Task: estimate the ML-r2SCAN result for Ta2W3Re2 (I4/mmm).
Answer: bulk resistivity at room temperature 6.2 micro-ohm cm